1. stannite-type silver zinc tin sulfide, (001) slab, from the bulk band edges: ML-HSE06 ionisation energy 5.5 eV
2. orthorhombic Sr$_2$GaAsSe$_5$ in Cmc2$_1$, (100) slab, from the bulk band edges: ML-HSE06 ionisation energy 5.0 eV
3. cubic MgS (magnesium sulfide) in Fm$\bar{3}$m, (211) slab, from the bulk band edges: ML-r2SCAN+rVV10 ionisation energy 5.9 eV
4. triclinic Li$_8$Be$_7$CdAsP$_7$ in P1, (001) slab, from the bulk band edges: ML-r2SCAN+rVV10 ionisation energy 3.8 eV
5. MnCd3Si2S6 in P21/m, (001) surface, from the bulk band edges: ML-HSE06 ionisation energy 6.0 eV
6. orthorhombic CO$_2$ (carbon dioxide) in P2$_1$2$_1$2$_1$, (010) slab, from the bulk band edges: ML-r2SCAN+rVV10 ionisation energy 9.6 eV
7. monoclinic PbGaNbO$_5$ in C2/c, (11$\bar{1}$) slab, from the bulk band edges: ML-HSE06 ionisation energy 6.3 eV
8. rhombohedral La$_3$AsO$_3$ in R$\bar{3}$, (0001) slab, from the bulk band edges: ML-HSE06 ionisation energy 3.2 eV
9. monoclinic Sr$_2$MgB$_2$S$_6$ in C2/m, (110) slab, from the bulk band edges: ML-r2SCAN ionisation energy 5.7 eV
10. monoclinic Gd$_5$Y$_2$O$_{12}$ in C2, (100) slab, from the bulk band edges: ML-HSE06 ionisation energy 4.9 eV
11. schafarzikite-type CoAs$_2$O$_4$, (110) slab, from the bulk band edges: ML-r2SCAN+U ionisation energy 6.4 eV
12. Mg2SbF in Cmce, (110) surface, from the bulk band edges: ML-HSE06 ionisation energy 4.4 eV